# Neural-network predictions (not simulated directly)

Compound & Symmetry & Case & Functional & Remark & Result \\
\hline
La$_{2}$Pd$_{2}$Cu intermetallic & C2/m & - & ML-DFT (r2SCAN) & - & predicted band gap 0.00 eV \\
La9Nd6Mg15Ni4Ru6 & C2/m & - & ML-DFT (r2SCAN) & - & shear elastic modulus 21.9 GPa \\
MgZn2O3 & Cc & interstitial O & ML-hybrid DFT (HSE06) & further charges may be stable & donor level (+1/0) above E$_{v}$ 0.54 eV \\
La$_{2}$MnAlO$_{6}$ (lanthanum manganese aluminum oxide) & C2/m & - & ML-r²SCAN+U & - & formation enthalpy -3.35 eV per atom \\
InGa3O6 & C2/c & (100) surface, from the bulk band edges & ML-hybrid DFT (HSE06) & - & ionization potential 8.11 eV \\
antifluorite K$_{2}$Te(110)/trirutile-type Bi$_{2}$MgO$_{6}$(110) heterojunction, lattice match 2 & - & - & ML-r²SCAN+rVV10 with HSE06 band edges & - & valence-band edge of K$_{2}$Te above that of Bi$_{2}$MgO$_{6}$ 1.11 eV \\
V$_{2}$GaFe$_{3}$Pd$_{11}$S$_{3}$ & Pmn2$_{1}$ & (010)-oriented surface & ML-DFT (r2SCAN) & - & work function φ 4.88 eV \\
tetragonal RbAgO(100)/cubic Si(111), lattice match 2 & - & - & ML-r²SCAN+rVV10 & this method failed a lab check & work of separation per unit area 1.56 J m⁻² \\
NiHf11O24 & P1 & - & ML-DFT (r2SCAN) & - & effective mass of electrons 11.9 mₑ \\
tetragonal TaO$_{2}$(110)/hexagonal ScAl$_{3}$C$_{3}$(0001) & - & - & ML-r²SCAN+rVV10 & this method failed a lab check & work of separation per unit area 1.70 J m⁻² \\
Hf$_{0.4}$Ti$_{0.33}$Al$_{0.27}$O$_{1.86}$ glass & - & - & ML-r²SCAN+rVV10 & a learned potential made the glass & formation energy E$_{f}$ -3.47 eV per atom \\
HgZnTe (62.5% Hg)/CdMgTe (68.75% Cd) (substrate: Cd$_{0.3125}$Mg$_{0.6875}$S$_{0.1875}$Te$_{0.8125}$(001)) & - & - & ML-HSE06 + SOC & this method failed a lab check & valence-band edge of Hg$_{0.625}$Zn$_{0.375}$Te above that of Cd$_{0.6875}$Mg$_{0.3125}$Te 0.47 eV \\